Estimates for ideal, clean interfaces

crystal & theory & remark & W$_{sep}$ [J/m²] \\
\hline
Fm-3m Co2MnAl(100) on R-3m Sr3V2O8(0001) & ML-predicted r2SCAN+rVV10 & this method failed a lab check: work of separation & 0.91 \\
P63/mmc NiSb(10-11) on Pnma Ca3SiO(110) & ML-predicted r2SCAN+rVV10 & this method failed a lab check: work of separation & 1.78 \\
Pd$_4$S(001) on a V$_6$Si$_5$(010) substrate & ML-predicted r2SCAN+rVV10 & - & 4.59 \\
Fe$_4$N(100) on a ZrSi(010) substrate & ML-predicted r2SCAN+rVV10 & - & 5.02 \\
LaZn(110) on a LaCuO$_3$(11$\bar{2}$0) substrate & ML-predicted r2SCAN+rVV10 & - & 5.49 \\
Pm-3m ScPt(111) on Im-3m Ta(110) & ML-predicted r2SCAN+rVV10 & - & 3.62 \\
In$_2$O$_3$(110) (bixbyite type) with a V(110) overlayer & ML-predicted r2SCAN+rVV10 & this method failed a lab check: a work of adhesion's change between two substrates & 4.13 \\
Ga$_2$AsP(001) [zincblende (100)] on a Bi$_2$O$_3$(10$\bar{1}$) substrate & ML-predicted r2SCAN+rVV10 & - & 0.82 \\
TiAlN$_2$(001) [rock salt (100)] on an AlO$_2$H(100) substrate & ML-predicted r2SCAN+rVV10 & this method failed a lab check: work of separation & 1.21 \\
P6/mmm TaB2(0001) on P-4m2 Si3Ge(112) [diamond structure (110)] & ML-predicted r2SCAN+rVV10 & this method failed a lab check: work of separation & 4.09 \\
LaPd$_3$(111) on a Ti$_3$SiC$_2$(0001) substrate & ML-predicted r2SCAN+rVV10 & - & 3.8 \\
PtSn(10$\bar{1}$0) on a Ti$_5$Al$_2$C$_3$(0001) substrate & ML-predicted r2SCAN+rVV10 & - & 3.36 \\
Ti$_8$Se$_3$(20$\bar{1}$) on a Pt$_2$Si(112) substrate & ML-predicted r2SCAN+rVV10 & - & 4.34 \\
C2/m Nb2Se(100) on P3121 Se(10-10) & ML-predicted r2SCAN+rVV10 & this method failed a lab check: work of separation & 1.59 \\
Fd-3m SrPd2(111) on P-3m1 Ta2C(01-11) & ML-predicted r2SCAN+rVV10 & - & 2.3 \\
ScPt(110) on a ZrW$_2$(110) substrate & ML-predicted r2SCAN+rVV10 & - & 3.59 \\
YMg(110) on a TiN(100) substrate & ML-predicted r2SCAN+rVV10 & - & 1.86 \\
BaMoO$_3$(100) on a NdScO$_3$(101) substrate & ML-predicted r2SCAN+rVV10 & this method failed a lab check: work of separation & 2.45 \\
Ta$_3$AlC$_2$(0001) on a SbI$_3$(01$\bar{1}$2) substrate & ML-predicted r2SCAN+rVV10 & this method failed a lab check: work of separation & 2.29 \\
AuSn$_4$(010) on a CuInS$_2$(110) substrate & ML-predicted r2SCAN+rVV10 & this method failed a lab check: work of separation & 0.65 \\
WSi$_2$(001) on a NbSi$_2$(10$\bar{1}$0) substrate & ML-predicted r2SCAN+rVV10 & - & 3.41 \\
Pm-3m Ni3Ge(111) on Ima2 Ba2In2O5(100) & ML-predicted r2SCAN+rVV10 & this method failed a lab check: work of separation & 1.86 \\
TmAu(110) on a PdAs$_2$(100) substrate & ML-predicted r2SCAN+rVV10 & - & 2.41 \\
MoP$_2$(010) on a Zr(10$\bar{1}$1) substrate & ML-predicted r2SCAN+rVV10 & - & 3.84 \\
P63/mcm Ti5Si3(10-10) on Pm-3m HfRu(110) & ML-predicted r2SCAN+rVV10 & - & 4.02 \\
RhSi(110) on a HfGeO$_4$(001) substrate & ML-predicted r2SCAN+rVV10 & this method failed a lab check: work of separation & 0.79 \\
AgLaOS(001) on a MgAl$_2$O$_4$(100) substrate & ML-predicted r2SCAN+rVV10 & - & 1.3 \\
TiGa$_3$(112) on a Pt$_2$Si(112) substrate & ML-predicted r2SCAN+rVV10 & - & 2.86 \\
Fm-3m Rh(100) on R32 Ni3Se2(10-11) & ML-predicted r2SCAN+rVV10 & - & 2.85 \\
AlGaAs$_2$(112) [zincblende (110)] on an AgI(110) substrate & ML-predicted r2SCAN+rVV10 & - & 0.39 \\
CrSb(10$\bar{1}$0) on a La$_2$BiO$_2$(103) substrate & ML-predicted r2SCAN+rVV10 & - & 0.77 \\
C2/m ZnV2O6(001) on Pna21 MgSiN2(100) & ML-predicted r2SCAN+rVV10 & - & 1.56 \\